Estimated by a model fitted to DFT

FePt (100) covered by Ti5Si3 (10-11); ML-estimated r2SCAN+rVV10; work of separation W_sep 4.69 J m-2
Ir(111) on LiCl(110) (rock salt structure); ML-estimated r2SCAN+rVV10 (remark: this method failed a lab check: a work of adhesion's change between two substrates); work of separation W_sep 0.63 J m-2
MnO2 (100) covered by IrO2 (101); ML-estimated r2SCAN+rVV10 (remark: this method failed a lab check: work of separation); work of separation W_sep 3.44 J m-2
CaMg2Sb2 (0001) covered by NdS (100); ML-estimated r2SCAN+rVV10 (remark: this method failed a lab check: work of separation); work of separation W_sep 0.82 J m-2
VSi-terminated V3Si (001) covered by V (110); ML-estimated r2SCAN+rVV10 (remark: this method has passed no lab check, and failed one on pairs that react); work of separation W_sep 5.18 J m-2
RuAs2 (010) covered by Co2FeAl (110); ML-estimated r2SCAN+rVV10 (remark: this method failed a lab check: work of separation); work of separation W_sep 2.97 J m-2
Pm-3m Po(100) on I-4 BAsO4(100); ML-estimated r2SCAN+rVV10 (remark: this method failed a lab check: work of separation); work of separation W_sep 0.36 J m-2
AgInO2 (01-12) covered by V2C (111); ML-estimated r2SCAN+rVV10 (remark: this method failed a lab check: work of separation); work of separation W_sep 2.94 J m-2
Cs2S (001) covered by Ba2ZrO4 (001); ML-estimated r2SCAN+rVV10; work of separation W_sep 0.35 J m-2
Cr3C (001) covered by Ho (10-11); ML-estimated r2SCAN+rVV10; work of separation W_sep 3.85 J m-2
MnSb (10-10) covered by TiC (100); ML-estimated r2SCAN+rVV10; work of separation W_sep 1.3 J m-2
hexagonal ZnS (10-10) covered by MoSe2 (0001); ML-estimated r2SCAN+rVV10; work of separation W_sep 0.25 J m-2
BaZnF4 (110) covered by LaOS (110); ML-estimated r2SCAN+rVV10; work of separation W_sep 1.59 J m-2
Li (100) covered by Y4C5 (110); ML-estimated r2SCAN+rVV10; work of separation W_sep 1.42 J m-2
Ir2P (100) covered by LaPb3 (100); ML-estimated r2SCAN+rVV10; work of separation W_sep 3.16 J m-2
RuGa2 (010) covered by MgCu2 (111); ML-estimated r2SCAN+rVV10 (remark: this method failed a lab check: work of separation); work of separation W_sep 3.48 J m-2